Output of a DFT surrogate for possibly hypothetical materials (not simulated directly):

When GeSeS glass (atomic ratio Ge:Se:S = 26:52:22) is calculated with ML-r2SCAN+D3 (remark: a learned potential made the glass), the estimated E_gap (excl. tail states) is 1.93 eV.
We ran ML-r2SCAN+rVV10 on yttrium copper antimonide (Y3Cu3Sb4) (space group I-43d) and found that its direction-averaged phonon thermal conductivity of the isotopically pure crystal at 300 K from the Boltzmann transport equation with r2SCAN is 2.79 W/(m·K).
We ran ML-r2SCAN with HSE06 band edges on the Sc5Pb3/AlP(110) interface (remark: this method failed a lab check) and found that its n-type Schottky barrier is 0.40 eV.
We ran ML-r2SCAN+rVV10 on magnesium beryllium telluride (MgBeTe2) (space group I-42d) and found that its direction-averaged phonon thermal conductivity of the isotopically pure crystal at 300 K from the Boltzmann transport equation with r2SCAN is 17.0 W/(m·K).
We ran ML-DFT-r2SCAN on a crystalline PdZr/ZrO2 gate stack (remark: a learned potential made the glass; this method failed a lab check) and found that its WF_eff is 3.65 eV.
When scandium oxide (Sc5O3) (space group Imm2) is calculated with ML-DFT-r2SCAN, the estimated VBM–CBM gap is 0.00 eV.
When amorphous As59Mg20Zn11Ge10 oxide is calculated with ML-r2SCAN+rVV10 (remark: a learned potential made the glass), the elastic modulus is 63 GPa.
We ran ML-r2SCAN+rVV10 on neutral Vac_{S} in protactinium sulfide (Pa2S3) (space group Pnma) (sulfur-rich environment) and found that its E_f is 4.51 eV.
When the (0001) surface of PdS2 (palladium disulfide) (space group P-3m1) is calculated with ML-r2SCAN+D4, the ionization potential (IP) is 5.65 eV.
When amorphous Al2Se3 on monolayer MoS2 is calculated with ML-r2SCAN with hybrid band edges (remark: a learned potential made the glass; this method failed a lab check), the conduction-band edge of the insulator above that of the semiconductor is 1.64 eV.
We ran ML-r2SCAN+rVV10 on Sn–In–Si–O glass (24.9 at.% Sn, 7.6 at.% In, 2.1 at.% Si and 65.4 at.% O) (remark: a learned potential made the glass) and found that its energy of formation from the elements is -1.82 eV atom⁻¹.
We ran ML-DFT-PBEsol on Ba2Ca10Mg2Ag11Pt (space group Cmcm) and found that its B0 is 37.5 GPa.
We ran ML-DFT-r2SCAN on the Ca-Sm-Sn-Pt compound Ca6Sm6Sn3Pt11 (space group P6/mmm) and found that its B0 is 84 GPa.
We ran ML-r2SCAN+rVV10 on tetragonal CuBSe2(110) deposited on cubic Si(110) (remark: this method failed a lab check) and found that its W_sep is 1.60 J m-2.
We ran ML-r2SCAN+U on La2CoEuO6 (space group P21/c) (at 300 K) and found that its isotopically pure lattice thermal conductivity is 3.5 W/(m·K).
We ran ML-r2SCAN+rVV10 on C16H13N3 (space group P-1) and found that its hole effective mass mh* is 7.2 m₀.